ML estimates for real and hypothetical materials.

[ML-HSE] Ca₂LaNbO₆ (R3, #146), Eu_Ca defect (remark: further charges may be stable): (0/1+) thermodynamic transition level above the valence band edge = 3.24 eV
[ML-r²SCAN with HSE06 band edges] HfOS (P213), interstitial Hf (remark: further charges may be stable): (0/1+) thermodynamic transition level above the valence band edge = 3.23 eV
[ML-DD-RSH-CAM] In₄As₃P (Pmm2, #25), O_P defect (remark: further charges may be stable): (0/1+) thermodynamic transition level above the valence band edge = 0.66 eV
[ML-r²SCAN with HSE06 band edges] Cs2Cd2InAlTe6 (C2/c), Co on In's site (remark: further charges may be stable): (0/1+) thermodynamic transition level above the valence band edge = 0.14 eV